Machine-learning estimates for real and hypothetical materials

Cu<sub>2</sub>GaS<sub>2</sub>Se<sub>2</sub>Si (No. 5), interstitial Cu (Cu<sub>i</sub>) diffusion, ion charge: 1, path: the easiest by ML-r2SCAN on a learned potential's paths -> migration barrier 0.15 eV
CuSe<sub>3</sub>SrV (No. 11), Se diffusion via vacancies, path: the easiest by ML-r2SCAN on a learned potential's paths -> migration barrier 0.79 eV
GeHfO<sub>6</sub>Sr<sub>6</sub> (No. 5), interstitial O (O<sub>i</sub>) diffusion, ion charge: -2, path: the easiest by ML-r2SCAN on a learned potential's paths -> migration barrier 0.79 eV
Cr3GeB4 (P-6m2), B migration by the interstitial mechanism, path: the easiest by ML-r2SCAN on a learned potential's paths -> migration barrier 1.03 eV